Estimated by a model fitted to DFT

ML-predicted HSE06 predicts that Ga at a site normally held by Al in the first coordination shell of Cl occupying one O site in θ-Al2O3 (remark: shallow levels aren't counted) has a transition level above valence band (+1/-1) of 5.98 eV.